Machine-learning estimates for real and hypothetical materials (not simulated directly).

When α-Li5GaO4 (T/K = 300) is calculated with ML-r²SCAN, the frequency below which heat is carried (90%) is 150 cm-1.
When LaGdO5 (C2/c) is calculated with ML-r²SCAN, the hole density of states mass is 4.2 m_e.
When La4CoSn2 (P21/m) is calculated with ML-r²SCAN, the universal anisotropy index is 0.85.
When SrCuZnSi2 (I-4m2) is calculated with ML-r²SCAN, the reflectance (550 nm) is 43.3 %.
We ran ML-r²SCAN on PdMnZn (Cmmm) and found that its states at the Fermi level is 0.305 per eV per atom.
We ran ML-HSE06 on TlSrCrO4 (I4mm) and found that its estimated least direct gap is 2.18 eV.
When Au4InZn (Cmcm) is calculated with ML-r²SCAN, the unscreened plasma energy of free electrons is 6.83 eV.
When Zn2MoF8 (P-1) is calculated with ML-r²SCAN+U+rVV10, the Debye temperature is 320 K.
We ran ML-r²SCAN on La2Pt2Ge3 (C2/m) and found that its daylight through a 10 nm film is 25.2 %.
We ran ML-r²SCAN on Rb3ScPoBH7 (P21) and found that its distance to the next conduction band is 0.08 eV.
We ran ML-r²SCAN+rVV10 on Sr4Ac3LaTe4As4 (R3m) (T/K = 300) and found that its median speed (heat carriers) is 1.75 km/s.
When Al7Zn4BiTe12S4 (P3) is calculated with ML-r²SCAN+rVV10 and r²SCAN, the largest shear thickness coupling k2 is 1.2 %.
When Y3Mg3Cu2Pd (P-62m) is calculated with ML-r²SCAN, the elastic constant (C12) is 52 GPa.
When Ba2Pd (Fm-3m) is calculated with ML-r²SCAN, the Debye temperature is 116 K.
We ran ML-r²SCAN on CuCr3Se6 (I41/amd) and found that its largest atomic moment is 2.83 μB.
When a substitutional C impurity at the S site (C_{S}) in TiS3 (P-1) (in the growth limit that most favours this defect) is calculated with ML-r²SCAN+rVV10 with HSE06 band edges (remark: further charges may be stable), the formation energy with Fermi level at valence band top (charge -1) is 3.89 eV.